Estimates, from a fitted model

# ML-estimated Debye temperature [K]; ML-estimated modulus of compression [GPa]; ML-estimated volume per atom [Å³]; ML-estimated ΔH_f [eV/atom]; ML-estimated Youngs modulus [GPa]
Co0.3Ir0.7: 397 303 13.4 0.02 426
Zr2C (Fd-3m): 399 141 17.0 -0.81 166
HfV2Sn4: 268 103 19.6 -0.24 148
Ho3S12Fe5 (Ia-3d): 320 72 19.2 -1.22 90
Co2InMo: 320 191 14.1 0.01 181
PtSb1.4Ga0.6: 249 126 22 -0.51 125
Ba3Nb4O12: 512 175 13.7 -3.13 252
MnRe2: 386 315 13.8 0.00 363
BaNi2Ge2: 249 57 20 -0.54 77
Al2GeO5: 723 155 10.7 -2.93 240
YO4B: 600 164 10.8 -2.92 191
TmBeSb (F-43m): 313 82 20 -0.68 139
LuCdPt4: 234 186 17.2 -0.74 189
SrRuSb: 234 58 25 -0.60 82
K0.4Rb0.6Na2P: 271 24.2 26 -0.45 31.2
AgEr2CuSe4: 213 59 24 -1.35 67
SrGa3Pd (I4mm): 269 71 20 -0.64 90
BaTl2GeSe4 (I222): 146 25.3 30 -0.89 30.7
CF2: 173 5.4 13.9 -1.39 8.3
HfPRh (P-62m): 358 207 14.9 -1.29 258
CdY2Si2 (P4/mbm): 383 84 21 -0.73 146
TbZrP: 314 97 21 -1.25 144
BaBiSi3: 257 54 25 -0.36 74
Na1.9H0.1O2: 450 46.8 12.6 -1.32 62
AlNi3Os (Pm-3m): 403 214 12.0 -0.27 246
CaPtGe3: 263 93 19.6 -0.59 83
LaPt3Bi: 187 130 21 -0.83 115
Ca0.17Sr0.83Y3Sb: 228 44.7 32 -0.66 68
Cs3MnI5: 103 10.9 48 -1.49 14.4
VPPt: 345 206 13.7 -0.72 221
NaLi2H4Br2NO8: 293 22.7 12.3 -0.91 29.5
Cs2AlAs2: 142 18.5 35 -0.70 22.0